Compound; Symmetry; Method; Remark; Result
a-HfSiO₄ covered by Ta₃Ca; -; ML-r2SCAN; a learned potential made the glass; unrelaxed work of separation 2.18 J m⁻²
Zn2AlSbSe2; Imm2; ML-r2SCAN; -; electron effective mass m* 0.151 m₀